Estimates for ideal, clean interfaces

| Crystal | Functional | Remark | W_sep [J/m2] |
|---|---|---|---|
| Ti(0001)/Ru-ended caesium chloride-structured RuSi(111) | surrogate r2SCAN+rVV10 | this method has passed no lab check, and failed one on pairs that react | 5.08 |
| Pm-3m ZrRu(110) on Pm-3m FeRh(110) | surrogate r2SCAN+rVV10 | - | 3.91 |
| Rh(111)/ZrB₂(112̄0) | surrogate r2SCAN+rVV10 | - | 5.21 |
| Fm-3m BaO(100) on P-43m Cu3TaSe4(110) | surrogate r2SCAN+rVV10 | - | 0.8 |
| Pd(110)/La₂O₂Se(0001) | surrogate r2SCAN+rVV10 | this method failed a lab check: work of separation | 1.51 |
| AlGaN₂(100) [wurtzite (11-20)]/trigonal La₂O₃(011̄1) | surrogate r2SCAN+rVV10 | - | 2.08 |
| Dy(101̄0)/VIr₃(110) | surrogate r2SCAN+rVV10 | - | 4.91 |
| P4/mmm MnIr(110) on Ibam Ba2ZnSb2(011) | surrogate r2SCAN+rVV10 | this method failed a lab check: work of separation | 2.1 |